KTaO₃ (space group Pbcm, #57), (120) slab | ML-r2SCAN | ionization potential 6.15 eV
TaSi₄N₇ (space group P6₃mc, #186), (11-20) slab | ML-r2SCAN | ionization potential 6.14 eV
CsAlSi₂As₄ (space group P2, #3), (111) slab | ML-r2SCAN+rVV10 | ionization potential 4.35 eV
SbSnTe2I (space group Pnma), (211) surface | ML-r2SCAN+rVV10 | ionization potential 5.22 eV
CuAg₂O₂ (space group I4₁/amd, #141), (100) slab | ML-r2SCAN | ionization potential 5.24 eV
Mg(CN)₂ (space group P-43m, #215), (110) slab | ML-r2SCAN+rVV10 | ionization potential 8.15 eV
HfO2S (space group P21/m), (001) surface | ML-r2SCAN | ionization potential 6.65 eV
ordered Hf₀.₂₅Ti₀.₇₅O₂ (space group P-1, #2), (112) slab | ML-r2SCAN | ionization potential 7.46 eV
In₂TeSe₂ (space group I4₁md, #109), (110) slab | ML-r2SCAN+rVV10 | ionization potential 5.65 eV
Ti2(SO4)3 (space group P2/m), (110) surface | ML-r2SCAN | ionization potential 6.35 eV
Ho₂TeSe₂ (space group Fddd, #70), (111) slab | ML-r2SCAN (remark: 4f levels left out) | ionization potential 5.48 eV
FrInO₂ (space group I-42d, #122), (110) slab | ML-r2SCAN+rVV10 | ionization potential 4.12 eV
ZnSnAsP (space group Cc, #9), (010) slab | ML-r2SCAN | ionization potential 5.24 eV
La₂Al₂Cu₃RhO₁₀ (space group Pm, #6), (011) slab | ML-r2SCAN | ionization potential 4.43 eV
AlMo₂(BO₃)₃ (space group P-3c1, #165), (11-20) slab | ML-r2SCAN+U | ionization potential 5.82 eV
SrAg₂SiS₄ (space group I222, #23), (010) slab | ML-r2SCAN | ionization potential 5.38 eV